Properties predicted by machine learning for materials that may not exist (not simulated directly):

Calculations on melt-quenched amorphous SiBBaOxNy (Si:B:Ba = 77:16:7, O:N = 80:20) with ML-DFT-r2SCAN (remark: a learned potential made the glass) yield a DC dielectric constant of 5.4. With ML-DFT-r2SCAN, we obtain for melt-quenched amorphous Pb0.21Sb0.38Te0.41 (remark: a learned potential made the glass) a DC dielectric constant of 42. Calculations on melt-quenched amorphous In0.81Ge0.09Si0.1O1.595 with ML-DFT-r2SCAN (remark: a learned potential made the glass) yield a DC dielectric constant of 14. Calculations on melt-quenched amorphous Sc0.63W0.23Ge0.07Sr0.07O1.845 with ML-DFT-r2SCAN (remark: a learned potential made the glass) yield a DC dielectric constant of 16. Calculations on melt-quenched amorphous SiYOxNy (Si:Y = 84:16, O:N = 92:8) with ML-DFT-r2SCAN (remark: a learned potential made the glass) yield a DC dielectric constant of 6.0. Calculations on melt-quenched amorphous As0.08Te0.46Se0.46 with ML-DFT-r2SCAN (remark: a learned potential made the glass) yield a DC dielectric constant of 24. With ML-DFT-r2SCAN, we obtain for melt-quenched amorphous Ga0.43Zn0.42Sn0.15O1.365 (remark: a learned potential made the glass) a DC dielectric constant of 13. With ML-DFT-r2SCAN, we obtain for melt-quenched amorphous Pb0.75Zr0.25O1.25 (remark: a learned potential made the glass) a DC dielectric constant of 21. Calculations on melt-quenched amorphous Zn0.86W0.09Si0.05O1.23 with ML-DFT-r2SCAN (remark: a learned potential made the glass) yield a DC dielectric constant of 13. Calculations on amorphous Hf49Zr38Sc13 oxide with ML-DFT-r2SCAN (remark: a learned potential made the glass) yield a DC dielectric constant of 21. With ML-DFT-r2SCAN, we obtain for melt-quenched amorphous Sn0.74Zr0.17Nb0.09O2.045 (remark: a learned potential made the glass) a DC dielectric constant of 16. Calculations on melt-quenched amorphous Hf0.37Ta0.36Y0.27O2.045 with ML-DFT-r2SCAN (remark: a learned potential made the glass) yield a DC dielectric constant of 19. Calculations on amorphous Te47Pb32Bi21 oxide with ML-DFT-r2SCAN (remark: a learned potential made the glass) yield a DC dielectric constant of 22. With ML-DFT-r2SCAN, we obtain for melt-quenched amorphous Zn0.78Sn0.11In0.09Te0.02O1.175 (remark: a learned potential made the glass) a DC dielectric constant of 14. Calculations on melt-quenched amorphous Ge0.44Se0.26S0.3 with ML-DFT-r2SCAN (remark: a learned potential made the glass) yield a DC dielectric constant of 15. Calculations on melt-quenched amorphous Si0.51P0.43Ba0.06O2.155 with ML-DFT-r2SCAN (remark: a learned potential made the glass) yield a DC dielectric constant of 4.8. Calculations on amorphous Hf86Sr14 oxide with ML-DFT-r2SCAN (remark: a learned potential made the glass) yield a DC dielectric constant of 18. Calculations on melt-quenched amorphous SiCaAlOxNy (Si:Ca:Al = 45:42:13, O:N = 77:23) with ML-DFT-r2SCAN (remark: a learned potential made the glass) yield a DC dielectric constant of 10. With ML-DFT-r2SCAN, we obtain for melt-quenched amorphous Sn0.6In0.18Hf0.11Al0.11O1.855 (remark: a learned potential made the glass) a DC dielectric constant of 15. Calculations on melt-quenched amorphous AlSrHfOxNy (Al:Sr:Hf = 68:16:16, O:N = 88:12) with ML-DFT-r2SCAN (remark: a learned potential made the glass) yield a DC dielectric constant of 11. Calculations on melt-quenched amorphous La0.55Zr0.39Al0.06O1.695 with ML-DFT-r2SCAN (remark: a learned potential made the glass) yield a DC dielectric constant of 24. With ML-DFT-r2SCAN, we obtain for amorphous In53Zn21Ga16Si10 oxide (remark: a learned potential made the glass) a DC dielectric constant of 14. With ML-DFT-r2SCAN, we obtain for melt-quenched amorphous Al0.45Te0.4Se0.15 (remark: a learned potential made the glass) a DC dielectric constant of 11. With ML-DFT-r2SCAN, we obtain for amorphous Si82B18 oxynitride with 38% N (remark: a learned potential made the glass) a DC dielectric constant of 5.1.